Approximate values: calculated results with some random noise added.

For reference, the approximate DFT-HSE06 E$_m$ (3D) for tantalum interstitial migration in bixbyite Y$_2$O$_3$ (2+ charge state, unpaired electrons: 3) (remark: If the spin changes on the way, to 1 unpaired electrons, the barrier in r2SCAN could be as low as 2.12 eV; If the spin changes on the way, to 1 unpaired electrons, the barrier in HSE06 could be as low as 2.26 eV) is 2.39 eV.
Approximate DFT-HSE06 puts the binding energy of the complex (neutral defects, energy released on pairing) for a tin-for-gallium substitution next to a tin-for-gallium substitution in beta-Ga$_2$O$_3$ (C2/m) at about -1.1 eV.
Checked the approximate r²SCAN (Ansatz, relaxing) mean segregation energy ΔE$_{seg}$ per point defect for a Σ11(113) grain boundary in Co with H in hole 1 and got 0.05 eV.
The approximate r²SCAN+rVV10 value of the interfacial work of separation for the cubic MgSc$_2$S$_4$(100)/cubic CaO(100) interface is 0.85 J m⁻².
Within the approximate PBE0 approximation, the (0/+) CTL above the VBM for C on B's site next to Mg on B's site in h-BN (P63/mmc) takes the value 1.0 eV.
For the interfacial work of separation of Pm-3m Fe4N(110) on Pnma YScO3(100) (remark: this method failed a lab check: work of separation), approximate r²SCAN+rVV10 yields about 2.0 J m⁻².
The approximate DFT-HSE06 prediction for the binding energy of the complex (E$_F$ at the CBM, energy released on pairing) of an yttrium-for-hafnium substitution next to a fluorine-for-oxygen substitution in monoclinic HfO$_2$ is about 0.62 eV.
Approximate DFT-r2SCAN puts the interface segregation energy with respect to a bulk-like site in In$_{0.5}$Al$_{0.5}$P for F as an interstitial at the interface of In0.5Al0.5P on In0.5Ga0.5P(001) (1.55×10¹⁴ per cm²) at -0.07 eV.
With exchange and correlation described by approximate HSE06 + SOC, the conduction-band edge of Ge above that of ZnSe for ZnSe/Ge on GaAs(110) (remark: this method failed a lab check: barrier for electrons) is about -0.13 eV.
Using approximate HSE06 + SOC, we find that the valence-band edge of Si$_{0.6875}$Ge$_{0.3125}$ above that of Si$_{0.40625}$Ge$_{0.59375}$ for the Ge$_{0.3125}$Si$_{0.6875}$–Ge$_{0.59375}$Si$_{0.40625}$ heterointerface, (001) orientation, at the in-plane lattice constant of Si is about -0.44 eV.
Question: For the AlSb$_{0.625}$As$_{0.375}$–Al$_{0.1875}$Ga$_{0.8125}$As$_{0.75}$Sb$_{0.25}$ heterointerface, (001) orientation, at the in-plane lattice constant of InP, what is the valence-band edge of AlAs$_{0.375}$Sb$_{0.625}$ above that of Al$_{0.1875}$Ga$_{0.8125}$As$_{0.75}$Sb$_{0.25}$ in approximate HSE06 + SOC? Answer: about -0.1 eV.
Modelling interstitial hydrogen next to a hafnium vacancy defect in baddeleyite-type HfO$_2$ (remark: the host may rearrange around v_Hf–H_i(-5); v_Hf–H_i(-5) may not be converged) with approximate DFT-r2SCAN, one finds that the (5-/3-) CTL above the VBM is 4.01 eV.
If approximate DFT-HSE06 is used for an yttrium-for-zirconium substitution next to a nitrogen-for-oxygen substitution in monoclinic ZrO$_2$, the resulting metastable (+/2+) CTL below the CBM is about 3.18 eV.
With the approximate DFT-r2SCAN functional, the energy barrier for migration within the (0 0 1) plane for N migration by the vacancy mechanism in SiC (P63mc, 4H, on Si's site, paired with a vacancy of Si, charge +1) (remark: In r2SCAN a form with the empty site further from the guest, or the host further rearranged, lies up to 0.9 eV below the lowest compact form; In r2SCAN the search met a form with two or more host atoms on other elements' sites, 7.3 eV under the path's top; The program warned of excitonic_instability at the lowest form or on the highest hop, so an electronic state may not be the lowest; At the highest saddle the closed shell isn't the lowest electronic state) works out to 6.45 eV.
